| formula | symmetry | case | method | remark | result |
|---|---|---|---|---|---|
| F-43m BeS(110) on P-6m2 GaSe(0001) | - | - | ML-r2SCAN+rVV10 with HSE06 band edges | - | valence band offset Ev(BeS) − Ev(GaSe) -1.66 eV |
| ThHf7O16 | Fm-3m, No. 225 | Al_{Hf}, in the growth that favours it most | ML-r2SCAN with HSE06 band edges | further charges may be stable | defect formation energy with EF halfway between the VBM and CBM 0.99 eV |
| a-Si0.97Hf0.03O2 | - | - | ML-r2SCAN+rVV10 | a learned potential made the glass | ΔEf -3.00 eV/atom |
| Ga3AsTeSe2 | Cm, No. 8 | (110) surface | ML-r2SCAN+rVV10 | - | surface energy 0.60 J/m² |
| Cs4SnTe4 | P-43n | - | ML-DFT-r2SCAN | - | G 4.30 GPa |
| BL Sb2Te2O | - | - | ML-r2SCAN+rVV10 | this method failed a lab check | work of adhesion 0.322 J/m² |
| magnesium silicon nitride | Pna21, No. 33 | Se_{N}, in the growth that favours it most | ML-r2SCAN with HSE06 band edges | further charges may be stable | defect formation energy with EF halfway between the VBM and CBM 3.40 eV |
| a-Ga32Ge19Sb43Sn6 | - | - | ML-r2SCAN+rVV10 | a learned potential made the glass | material density 5.79 g/cm^3 |